Ga4H6NiO5 (space group Pna21) / ML-r2SCAN+U+rVV10 / energy of formation -1.1 eV per atom
Ca3Mo on amorphous HfO2 with 4.5 O/nm² between them / ML-r²SCAN (remark: a learned potential made the glass) / unrelaxed work of separation 3.1 J/m²
ordered Zr2.5Ti0.5N2 (space group No. 8) / ML-r²SCAN / estimated band gap 0.0 eV
Fr2KEuBr3Cl3 (space group P63mc) / ML-HSE / estimated band gap 2.1 eV
In0.375Al0.625As0.6875Sb0.3125/Al0.5In0.5As on a (001) GaAs substrate / ML-HSE06+SOC (remark: this method failed a lab check) / electron barrier from the first layer into the second -0.1 eV
amorphous Ge28Sn20Se52 / ML-r2SCAN+rVV10 (remark: a learned potential made the glass) / formation energy -0.2 eV/atom
Zr4Sc4Ga4FeNi3 (space group No. 115) / ML-r²SCAN / estimated band gap 0.0 eV
Sc3Sn4Ru3Rh3 (space group No. 74), (010) face / ML-RPBE / adsorption energy of H by RPBE -0.6 eV
Pt6CuSb (space group No. 123) / ML-r²SCAN / shear modulus 56 GPa
K3PbPu3S8 (space group No. 166) / ML-HSE / estimated band gap 0.5 eV
NaIrCdH6 (space group No. 216) / ML-HSE / estimated band gap 4.2 eV
Be2OS (space group No. 115), (112) face, from the bulk band edges / ML-r²SCAN / ionization potential 6.5 eV
Cs4Hg2PtI10 (space group No. 139) / ML-r2SCAN+rVV10 / shear modulus 6 GPa
Cs2NaCeF6 elpasolite / ML-HSE / estimated band gap 4.5 eV
monolayer WSSe (S side down) on TiN(110) / ML-r2SCAN+rVV10 / unrelaxed work of separation 1.2 J/m²
PbPt4In3O8 (space group No. 166) / ML-r²SCAN / shear modulus 45 GPa
Pb (001) in contact with MgWO4 (−111) (wolframite type) / ML-r2SCAN+rVV10 with HSE06 band edges / electron barrier 0.4 eV
amorphous arsenic-tellurium-sulfur (40 at.% As, 21 at.% Te and 39 at.% S) / ML-HSE (remark: a learned potential made the glass) / estimated gap without tail states 2.0 eV
C12H10Cd2N16 (space group No. 2), (011) face / ML-r2SCAN+rVV10 / surface energy 0.2 J/m²
Rb2PbZnF6 (space group No. 225) / ML-HSE / electronic permittivity 2.5
YNbB4 (space group No. 47), neutral Nb vacancy, niobium-rich environment / ML-r²SCAN / defect formation energy 4.3 eV
amorphous Sn21.5Ta6.6Ga5O66.9 / ML-r2SCAN+rVV10 (remark: a learned potential made the glass) / density 6.7 g/cm³
Sc2WS6 (space group No. 12) / ML-r2SCAN+rVV10 / energy of formation -1.4 eV per atom
Sb2O3 (space group No. 2) / ML-r2SCAN+rVV10 / energy of formation -1.4 eV per atom
Se3Te (space group No. 5) / ML-r2SCAN+rVV10 / estimated band gap 0.8 eV
W (110) in contact with ZrO2-terminated BaZrO3 (001) (cubic perovskite type) / ML-r2SCAN+rVV10 with HSE06 band edges / electron barrier 1.2 eV
In0.8125Ga0.1875As0.375P0.625/AlAs0.6875Sb0.3125 on InP(001) / ML-HSE06+SOC (remark: this method failed a lab check) / electron barrier from the first layer into the second 0.6 eV
NiTh2Te6 (space group No. 6) / ML-r²SCAN / plasma frequency 2.1 eV
Hf2TiO6 (space group P-1), (1-11) surface, from the bulk band edges / ML-r²SCAN / ionization potential 7.4 eV
MgZrRhNi (space group No. 216), (110) face / ML-r²SCAN / work function 4.0 eV
Fm-3m NaBr(100) on P-421m BaS3(100) / ML-r2SCAN+rVV10 (remark: this method failed a lab check) / work of separation 0.3 J/m²
CsSCN (space group No. 57) / ML-r²SCAN / bulk modulus 14 GPa